Machine-learning estimates, not calculations

crystal; system; method; result
monoclinic HfO2; Ta replacing a Hf atom beside a Sc atom occupying a Hf site; estimated HSE06; binding energy (positive if they attract) (Sc_Hf(-1) + Ta_Hf(-1) → Sc_Hf–Ta_Hf(-2)) -0.15 eV
4H-SiC; In on Si's site next to Si on C's site; ML-predicted HSE06; neutral complex dissociation energy 0.69 eV